intermetallic Rh₅Zn₄Ir (No. 160) by ML-r²SCAN -> bulk elastic modulus 218 GPa
Ti9BiSb17Au5 (R-3m) by ML-r²SCAN -> bulk elastic modulus 86 GPa
Th₃Mn₇B₂ (thorium manganese boride) (No. 194) by ML-r²SCAN -> bulk elastic modulus 82 GPa
intermetallic Sr₂IrNiIn₄ (No. 38) by ML-r²SCAN -> bulk elastic modulus 56 GPa